Neural-network predictions for materials that may not exist (not first-principles results)

[ML-r2SCAN] Ca2Au3ZnSn4 [P4/mbm, no. 127]: ħω_p = 4.6 eV
[ML-r²SCAN+rVV10] Ba2AsSe5 [Cm, no. 8]: ħω_p = 2.5 eV
[ML-r2SCAN] Pd2Zn3In [P6/mmm]: ħω_p = 6.6 eV
[ML-r2SCAN] Y2ZrSe3 [Immm, no. 71]: ħω_p = 5.2 eV
[ML-r2SCAN] Sc6ZnSn2 [I4/m]: ħω_p = 1.9 eV
[ML-r2SCAN] MgSn2Zn3 [I4/mmm]: ħω_p = 7.2 eV
[ML-r2SCAN] Ir2ZrSi [Cmcm, no. 63]: ħω_p = 3.5 eV
[ML-r2SCAN] Ag6Au5Sb [Immm, no. 71]: ħω_p = 5.7 eV
[ML-r2SCAN] LiAl2Bi3Pd6 [Fm-3m, no. 225]: ħω_p = 5.0 eV
[ML-r2SCAN] InSnP14 [P21/m, no. 11]: ħω_p = 1.5 eV
[ML-r2SCAN] BaAg4Sn2 [Cmmm]: ħω_p = 5.2 eV
[ML-r2SCAN] TaCo4Al3 [I4/mmm, no. 139]: ħω_p = 3.5 eV